Task: estimate the ML-r²SCAN result for Mn4Ru8GaGe3 in Imm2.
Answer: transverse acoustic velocity 3.40 km s⁻¹

Q: What does ML-r²SCAN give for Be3N in P6322?
A: The transverse acoustic velocity is 6.56 km s⁻¹.

Task: estimate the ML-r2SCAN+rVV10 result for the cesium thallium tin sulfide Cs2Tl2SnS4 in Fddd.
Answer: transverse acoustic velocity 1.22 km s⁻¹

Q: What does ML-r2SCAN+rVV10 give for Sn12H8CuI2N2O4 in P2_1/c?
A: The transverse acoustic velocity is 1.43 km s⁻¹.

Task: estimate the ML-r²SCAN result for Sc2Co3Pt3 in Pmmm.
Answer: transverse acoustic velocity 2.60 km s⁻¹

Task: estimate the ML-r²SCAN result for Ag2BaP2O7 in Cmce.
Answer: transverse acoustic velocity 1.97 km s⁻¹

Q: What does ML-r²SCAN give for the calcium palladium gallium germanide Ca2Pd4GaGe3 in P-4m2?
A: The transverse acoustic velocity is 1.94 km s⁻¹.

Q: What does ML-r²SCAN give for the zirconium titanium selenide ZrTi4Se8 in R-3m?
A: The transverse acoustic velocity is 2.84 km s⁻¹.

Task: estimate the ML-r²SCAN result for the Ta-Au-Co compound TaAu3Co8 in R3m.
Answer: transverse acoustic velocity 2.10 km s⁻¹

Task: estimate the ML-r²SCAN result for Y3In4 in R-3.
Answer: transverse acoustic velocity 1.71 km s⁻¹

Task: estimate the ML-r²SCAN result for the yttrium aluminum fluoride Y2AlF9 in P-3m1.
Answer: transverse acoustic velocity 3.45 km s⁻¹

Task: estimate the ML-r²SCAN result for the yttrium nickel boride Y3Ni2B5 in Ama2.
Answer: transverse acoustic velocity 4.04 km s⁻¹

Q: What does ML-r²SCAN give for the zinc zirconium nickel silicide ZnZrNiSi2 in P1?
A: The transverse acoustic velocity is 3.53 km s⁻¹.

Q: What does ML-r²SCAN give for YZr2Zn in Cmcm?
A: The transverse acoustic velocity is 2.29 km s⁻¹.

Q: What does ML-r²SCAN give for the Lu-Sn-Fe compound LuSnFe in P1?
A: The transverse acoustic velocity is 2.09 km s⁻¹.

Q: What does ML-r2SCAN+rVV10 give for RaSr3O4 in Pbcn?
A: The transverse acoustic velocity is 2.77 km s⁻¹.